# Predictions of a model fitted to DFT (not simulated directly)

We ran ML-r²SCAN with HSE06 band edges on a H(i) center in Li11Nb4O16 (space group No. 8) (at the defect's most favorable μ limit) (remark: further charges may be stable) and found that its defect formation energy at mid-gap is -0.14 eV.